YVO4 (100) covered by TiN (001) by ML-r2SCAN+rVV10 with HSE06 band edges => n-type barrier height 0.15 eV
α-cristobalite-structured SiO2 (111) covered by La (111) by ML-r2SCAN+rVV10 with HSE06 band edges => n-type barrier height 3.16 eV
MgWO4 (−111) covered by RuAl (110) by ML-r2SCAN+rVV10 with HSE06 band edges => n-type barrier height 0.91 eV
Pd(001) on LaGaO3(100) (orthorhombic perovskite structure) by ML-r2SCAN+rVV10 with HSE06 band edges => n-type barrier height 2.60 eV
LaGaO3 (010) covered by Pt (001) by ML-r2SCAN+rVV10 with HSE06 band edges => n-type barrier height 3.30 eV
β-silicon nitride-structured Si3N4 (10−10) covered by Pb (111) by ML-r2SCAN+rVV10 with HSE06 band edges => n-type barrier height 3.60 eV
CaO (001) covered by TiN (001) by ML-r2SCAN+rVV10 with HSE06 band edges => n-type barrier height 1.88 eV
BaWO4 (101) covered by Ru (0001) by ML-r2SCAN+rVV10 with HSE06 band edges => n-type barrier height 2.21 eV